{"compound": "amorphous Ca–Ta–W alloy (57 at.% Ca, 30 at.% Ta and 13 at.% W)", "method": "ML-r2SCAN", "remark": "a learned potential made the glass", "density (d) [g/cm3]": 5.23}
{"compound": "Y2Hf2O7", "space_group": "Fd-3m", "system": "(110) surface", "method": "ML-r2SCAN+rVV10", "surface energy σ [J/m2]": 1.57}
{"compound": "AgCuHgGeSe4", "space_group": "I-4", "method": "ML-GW (G0W0@HSE06)", "predicted band-gap energy [eV]": 0.36}
{"compound": "Ag5(PO4)S", "space_group": "P4/nmm", "method": "ML-r2SCAN", "static dielectric constant ε0": 12.7}
{"compound": "LiGaAl2As2Te2", "space_group": "Pmc21", "method": "ML-HSE06", "predicted band-gap energy [eV]": 1.92}
{"compound": "NiSi deposited on AlN(000-1)", "method": "ML-r2SCAN with HSE06 band edges", "remark": "this method failed a lab check", "n-type Schottky barrier [eV]": 2.01}
{"compound": "amorphous SiO2/HfO2 with an oxide layer of 75% Ag and 25% Gd", "method": "ML-r2SCAN", "remark": "a learned potential made the glass; this method failed a lab check; the HfO2 is largely crystalline", "Vt shift [V]": -0.887}
{"compound": "fcc Th(111) on fcc Au(100), fit 2", "method": "ML-r2SCAN+rVV10", "remark": "this method failed a lab check", "work of separation [J/m2]": 3.48}